AlSi4C4N [Pmc21] was studied in ML-r²SCAN, where its static ε_r equals 9.5.

RbNa5Mg2Br2Cl8 [P21/c] was studied in ML-r2SCAN and r2SCAN+rVV10, where its static ε_r equals 7.0.